# Surrogate-model predictions for known or invented materials

ML-r2SCAN with HSE06's shift predicts that amorphous In36Cr5Se53S6 (remark: a learned potential made the glass; this method failed a lab check) has a predicted E_Tauc of 1.31 eV.
ML-r2SCAN with HSE06's shift gives a-Mg28.6Zr16.7B2.4O26.2N26.2 (remark: a learned potential made the glass; this method failed a lab check) a predicted E_Tauc of 3.30 eV.
ML-r2SCAN with HSE06's shift gives a-Si23.9Al5.9Ta4.8B2.2O45.5N17.7 (remark: a learned potential made the glass; this method failed a lab check) a predicted E_Tauc of 4.24 eV.
ML-r2SCAN with HSE06's shift gives amorphous Ge32Sb35Se33 (remark: a learned potential made the glass; this method failed a lab check) a predicted E_Tauc of 0.41 eV.
ML-r2SCAN with HSE06's shift gives a-Te-Si-As (21 at.% Si and 16 at.% As, balance Te) (remark: a learned potential made the glass; this method failed a lab check) a predicted E_Tauc of 0.93 eV.
ML-r2SCAN with HSE06's shift predicts that amorphous lanthanum zirconium hafnium oxide (La0.63Zr0.22Hf0.15O1.685) (remark: a learned potential made the glass; this method failed a lab check) has a predicted E_Tauc of 5.20 eV.
ML-r2SCAN with HSE06's shift predicts that a-(Te0.65Hf0.24Ti0.11)O2 (remark: a learned potential made the glass; this method failed a lab check) has a predicted E_Tauc of 3.69 eV.
ML-r2SCAN with HSE06's shift gives amorphous Pb51Bi31Te18 oxide (remark: a learned potential made the glass; this method failed a lab check) a predicted E_Tauc of 2.97 eV.
ML-r2SCAN with HSE06's shift predicts that amorphous silicon niobium scandium oxide (Si0.53Nb0.34Sc0.13O2.105) (remark: a learned potential made the glass; this method failed a lab check) has a predicted E_Tauc of 4.69 eV.
ML-r2SCAN with HSE06's shift predicts that amorphous titanium niobium tungsten oxide (Ti0.65Nb0.18W0.17O2.26) (remark: a learned potential made the glass; this method failed a lab check) has a predicted E_Tauc of 3.99 eV.
ML-r2SCAN with HSE06's shift gives a-Se-S-Ge (26 at.% S and 15 at.% Ge, balance Se) (remark: a learned potential made the glass; this method failed a lab check) a predicted E_Tauc of 1.84 eV.
ML-r2SCAN with HSE06's shift predicts that a-La25.3Hf8.3Al4.1Si3.7O39.2N19.3 (remark: a learned potential made the glass; this method failed a lab check) has a predicted E_Tauc of 3.48 eV.
ML-r2SCAN with HSE06's shift gives a-As-Se-Bi (39 at.% Se and 9 at.% Bi, balance As) (remark: a learned potential made the glass; this method failed a lab check) a predicted E_Tauc of 1.16 eV.
ML-r2SCAN with HSE06's shift gives a-Si-In-O (cation ratio Si:In = 79:21) (remark: a learned potential made the glass; this method failed a lab check) a predicted E_Tauc of 4.66 eV.
ML-r2SCAN with HSE06's shift gives amorphous zirconium lanthanum hafnium oxide (Zr0.63La0.2Hf0.17O1.9) (remark: a learned potential made the glass; this method failed a lab check) a predicted E_Tauc of 5.20 eV.
ML-r2SCAN with HSE06's shift predicts that amorphous Sn57Ta43 oxide (remark: a learned potential made the glass; this method failed a lab check) has a predicted E_Tauc of 3.81 eV.
ML-r2SCAN with HSE06's shift gives amorphous Zr56Pb33Al11 oxynitride with 23% N (remark: a learned potential made the glass; this method failed a lab check) a predicted E_Tauc of 3.03 eV.
ML-r2SCAN with HSE06's shift gives a-Al-Zn-O (cation ratio Al:Zn = 81:19) (remark: a learned potential made the glass; this method failed a lab check) a predicted E_Tauc of 4.55 eV.
ML-r2SCAN with HSE06's shift gives a-La35.9Y9.5O27.3N27.3 (remark: a learned potential made the glass; this method failed a lab check) a predicted E_Tauc of 2.64 eV.
ML-r2SCAN with HSE06's shift predicts that a-Hf33.8Ti4.6O30.8N30.8 (remark: a learned potential made the glass; this method failed a lab check) has a predicted E_Tauc of 3.06 eV.
ML-r2SCAN with HSE06's shift gives amorphous Ge44As23P6Te27 (remark: a learned potential made the glass; this method failed a lab check) a predicted E_Tauc of 0.36 eV.
ML-r2SCAN with HSE06's shift predicts that a-Te-Mg-Ti-O (cation ratio Te:Mg:Ti = 78:16:6) (remark: a learned potential made the glass; this method failed a lab check) has a predicted E_Tauc of 3.64 eV.
ML-r2SCAN with HSE06's shift predicts that a-Si33.7Zr3.7O38.2N24.4 (remark: a learned potential made the glass; this method failed a lab check) has a predicted E_Tauc of 4.03 eV.
ML-r2SCAN with HSE06's shift predicts that a-Al-La-Zr-O (cation ratio Al:La:Zr = 78:19:3) (remark: a learned potential made the glass; this method failed a lab check) has a predicted E_Tauc of 6.09 eV.
ML-r2SCAN with HSE06's shift predicts that amorphous Al75Hf25 oxynitride with 42% N (remark: a learned potential made the glass; this method failed a lab check) has a predicted E_Tauc of 4.11 eV.
ML-r2SCAN with HSE06's shift gives amorphous aluminum tantalum titanium oxide (Al0.4Ta0.32Ti0.28O1.96) (remark: a learned potential made the glass; this method failed a lab check) a predicted E_Tauc of 4.36 eV.
ML-r2SCAN with HSE06's shift predicts that amorphous Hf35Ba29La28Al8 oxide (remark: a learned potential made the glass; this method failed a lab check) has a predicted E_Tauc of 5.21 eV.
ML-r2SCAN with HSE06's shift predicts that a-Ta-Zr-Si-O (cation ratio Ta:Zr:Si = 77:19:4) (remark: a learned potential made the glass; this method failed a lab check) has a predicted E_Tauc of 4.72 eV.
ML-r2SCAN with HSE06's shift gives amorphous tin indium niobium oxide (Sn0.47In0.45Nb0.08O1.815) (remark: a learned potential made the glass; this method failed a lab check) a predicted E_Tauc of 2.57 eV.
ML-r2SCAN with HSE06's shift predicts that amorphous Si68Al17B8La7 oxide (remark: a learned potential made the glass; this method failed a lab check) has a predicted E_Tauc of 6.78 eV.
ML-r2SCAN with HSE06's shift gives amorphous Hf55Y34Al7Ta4 oxide (remark: a learned potential made the glass; this method failed a lab check) a predicted E_Tauc of 5.36 eV.
ML-r2SCAN with HSE06's shift gives a-Te-Sn-Se (25 at.% Sn and 8 at.% Se, balance Te) (remark: a learned potential made the glass; this method failed a lab check) a predicted E_Tauc of 0.31 eV.